Values estimated by a neural network for known or invented materials (not first-principles results)

We ran ML-r2SCAN with HSE06 band edges on a Hf5Sn3/Si(110) Schottky junction, with segregated Li (remark: this method failed a lab check) and found that its p-type SBH is 0.8 eV. We ran ML-r2SCAN on Pu4WIn3 (No. 123) and found that its stiffness coefficient c11 is 98 GPa.